About these data: all values are estimated by a machine-learned model of the named method and are neither calculated nor measured. Some random noise has been added.

The segregation energy (final minus initial energy as the dopant leaves the semiconductor interior for the best interface site) obtained with estimated r2SCAN for one Ga atom in place of a host Ge atom at the interface that Ge(110) forms with Nb3Ga (remark: an idealized interface) is -0.3 eV.
Estimated r2SCAN | a single B atom replacing Ge at the interface between Sb and Ge(001) (remark: an idealized interface) | dopant segregation energy (best interface site relative to the semiconductor interior, negative if the interface is preferred) | -0.7 eV
The entry for the Au_i defect at an interface site in the TaSi2/Ge(111) stack (remark: an idealized interface) records the estimated r2SCAN segregation energy (energy change on moving the dopant from inside the semiconductor to its most stable interface site) as -2.41 eV.
The estimated r2SCAN segregation energy per atom (most stable interface position minus a position inside the semiconductor) for an extra Cu atom between lattice sites placed at the YIn3-on-Ge(111) interface (remark: an idealized interface) is about -1.4 eV.
Our estimated r2SCAN estimate of the segregation energy (negative when the best interface site is more stable than a site inside the semiconductor) for B on the Ge sublattice placed at the Sc5Si3-on-Ge(001) interface (remark: an idealized interface) is -0.79 eV.
For an extra Zn atom between lattice sites at the Pd (fcc)/Si(110) interface (remark: an idealized interface), estimated r2SCAN gives the dopant segregation energy as -2.27 eV.
With the estimated r2SCAN functional, the interfacial dopant segregation energy for a substitutional B atom at the SiGe(001) face beneath a layer of ScGe (remark: an idealized interface) works out to -0.6 eV.
As for an interstitial W atom at the interface of SiGe(001) with an overlayer of Sc5Si3 (remark: an idealized interface), the segregation energy (dopant energy at the best interface site minus that inside the semiconductor) with estimated r2SCAN comes out at -2.1 eV.
Entry for one Fe atom in an interstitial position located at the Si(001)/La boundary (remark: an idealized interface): estimated r2SCAN best-site segregation energy = about -1.92 eV.
At the estimated r2SCAN level, the segregation energy per atom (most stable interface position minus a position inside the semiconductor) for the H interstitial at the plane of contact between ZrGe and Si(111) (remark: an idealized interface) is -0.95 eV.
